- Ag$_{2}$Ga$_{2}$La [P4/nmm, no. 129]: ML-r²SCAN reflectance (550 nm) 57.2 %
- Ir$_{6}$YZr$_{5}$ [Cmmm, no. 65]: ML-r²SCAN reflectance (550 nm) 46.3 %